Sr2Fe3Sb(NbO4)6 (space group R3, rhombohedral)
functional: ML-r2SCAN+U
shear modulus: 59 GPa

Na6Sr3SnGe2S8O4 (space group R3c, rhombohedral), substitutional phosphorus impurity at the sulfur site, under the most favorable growth conditions for the defect
functional: ML-r2SCAN with HSE06 band edges
remark: further charges may be stable
formation energy with Fermi level in mid gap: 2.2 eV

In0.0625Al0.9375As0.25Sb0.75/Al0.125Ga0.875Sb on GaSb(001)
functional: ML-HSE06 + SOC
remark: this method failed a lab check
electron barrier from the first layer into the second: -0.2 eV

Na2ZnSiSe4 (space group I-4, tetragonal), (1 0 2) facet
functional: an ML model of the study of adsorption in HSE06+D4 (starting from r2SCAN+rVV10's structures)
adsorption energy of O by HSE06+D4: 0.9 eV

KCd4Sn3As4P3 (space group P-1), Si on As's site
functional: ML-HSE06 hybrid DFT
remark: further charges may be stable
transition level above valence band (0/-1): 0.1 eV

Al43.5Si3.3O16N37.2 glass
functional: ML-r2SCAN with HSE06's shift
remark: a learned potential made the glass; this method failed a lab check
estimated Tauc gap: 4.1 eV

Cs3KPo2O6 (space group P-3m1, trigonal)
functional: ML-r2SCAN+rVV10
shear modulus: 13 GPa

MgCd2PuO6 (space group P21/c, monoclinic)
functional: ML-r2SCAN+U
energy of formation: -2.2 eV per atom